TaMo3Mg8 [P3m1] by ML-r²SCAN → bulk modulus 88 GPa
RaBi2CoO5 [I4/mcm] by ML-r²SCAN+U → ∂Eg/∂p -34 meV/GPa
K2Li2TiO4 [C2/m] by ML-r²SCAN → gap to the next-higher conduction band 0.31 eV
Cu2HgPS4 [I-42m] by ML-r²SCAN → estimated band gap volume deformation potential -3.54 eV
MgPo [R-3m] by ML-r²SCAN → basal-plane hole effective mass 1.03 m_0
Ti4PdCu3 [P4/mmm] by ML-r²SCAN → spin wave (SW) bandwidth WSW 464 meV
Cs3Ge5SbRhAu [P21/c] by ML-r²SCAN shifted to the HSE06 gap → lowest photon energy with direct absorption coefficient α_dir ≥ 10 μm⁻¹ 1.77 eV
Cs3Rb3Sb2S8 [P-1] by ML-r²SCAN → ωLO,max at Γ 394 1/cm
Y5S5Se2 [C2/m] by ML-r²SCAN+rVV10 → rms electron group velocity at EF 5.39 ×10⁵ m/s
Zr6Mo10S3N16 [R-3m] by ML-r²SCAN → E_coh per atom 6.11 eV atom⁻¹
Y2W2S3O6 [P-3m1] by ML-r²SCAN → ωLO,max at Γ 987 1/cm
C7H5CaNO5 [P21/c] by ML-r²SCAN → ε_ion 2.31